Machine-learning estimates, not calculations

m-hafnia, Ta–W defect pair (Ta_Hf–W_Hf) | ML-predicted HSE06 hybrid DFT (remark: shallow levels aren't counted) | transition level above valence band (+2/+1): 3.28 eV
corundum (aluminum oxide), Be–Zn defect pair (Be_Al–Zn_Al) | ML-HSE06 hybrid DFT (remark: shallow levels aren't counted) | transition level above valence band (0/-1): 1.31 eV
monoclinic gallium(III) oxide, Si–Cr defect pair (Si_O–Crᵢ) | estimated HSE06 hybrid DFT (remark: shallow levels aren't counted) | transition level above valence band (+2/+1): 2.55 eV
h-boron nitride (P6₃/mmc), Co–H defect pair (Coᵢ–Hᵢ) | ML-predicted HSE06 hybrid DFT (remark: shallow levels aren't counted) | transition level above valence band (+2/+1): 0.63 eV
aluminum nitride, O–Zr defect pair (O_N–Zr_Al) | ML-estimated HSE06 hybrid DFT (remark: shallow levels aren't counted) | transition level above valence band (-1/-2): 5.32 eV
IGZO (P2/m), Li–Zr defect pair (Li_Ga–Zr_Ga), atomically ordered alloy | estimated HSE06 hybrid DFT (remark: shallow levels aren't counted) | transition level above valence band (+1/0): 0.38 eV
4H-SiC (P63mc), interstitial F next to interstitial vanadium (V, which isn't a vacancy) | ML-predicted HSE06 hybrid DFT (remark: shallow levels aren't counted) | transition level above valence band (+1/0): 1.92 eV
2H-tungsten diselenide, B–Te defect pair (B_W–Te_Se) | ML-HSE06 hybrid DFT (remark: shallow levels aren't counted) | transition level above valence band (-1/-2): 0.74 eV